Within ML-r2SCAN+U, C6H12N2NiO6 [#4] is found to have an electron effective mass of 22 m0.
AlN(000-1) contacted by CoAl was studied in ML-r2SCAN with HSE06 band edges (remark: this method failed a lab check), where its Schottky barrier height for electrons equals 1.8 eV.
K2Sn(OH)6 [#148] was studied in ML-DFT (r2SCAN), where its electron effective mass equals 0.5 m0.
Within ML-DFT (r2SCAN), intermetallic CuCd4 [#152] is found to have a bulk modulus of 68 GPa.
Within ML-r2SCAN+rVV10, the strontium zinc oxide SrZnO2 [#152] is found to have an εs of 13.
Within an ML model of the study of adsorption in HSE06+D4 (starting from r2SCAN's structures), the (0001) surface of calcium indium silicide Ca2InSi [#194] is found to have a H adsorption energy (HSE06+D4) of -0.6 eV.
Within ML-r2SCAN+rVV10 with HSE06 band edges, Cr3C2(001) deposited on Ca4Al6O13(100) (remark: this method failed a lab check) is found to have a Schottky barrier height for electrons of 1.5 eV.
Within ML-DFT (r2SCAN), the Ca10Sc5Al3Zn12Ni6(133) surface [#12] is found to have an E_vac − EF of 3.2 eV.